Estimates for ideal, clean interfaces

Calculations on I4/mcm CoSn2(101) on C2/m TiO(20-1) with estimated r2SCAN+rVV10 yield a work of separation of 1.79 J/m².
Calculations on a cubic LuMg(111)/hexagonal MoSe₂(0001) stack with estimated r2SCAN+rVV10 (remark: this method failed a lab check: work of separation) yield a work of separation of 1.27 J/m².
Calculations on Pm-3m CoAl(100) on Pm-3m ThRh3(110) with estimated r2SCAN+rVV10 yield a work of separation of 5.17 J/m².
With estimated r2SCAN+rVV10, we obtain for a trigonal SiTe₂(011̄1)/cubic NiMnSb(100) stack a work of separation of 1.9 J/m².